Estimates, from a fitted model

# ML-estimated indentation hardness [HV]; ML-estimated highest optical phonon frequency [cm⁻¹]; ML-estimated melting temperature [kelvins]
PtMoVTiHf = 724 300 1852
Ti$_{4.92}$Ge$_{2.768}$Al$_{0.2995}$Co$_{0.0125}$ = 947 400 2053
NiTaC$_2$ = 1564 890 2064
NbYLa$_2$O$_7$ = 700 830 2286
Cr$_3$B$_2$ = 1577 750 2201
BiTl$_3$Se$_3$ = 60 180 698
Nd$_{0.9}$Pr$_{0.1}$B$_6$ = 2486 1200 2893
AuAgO$_2$ = 268 600 993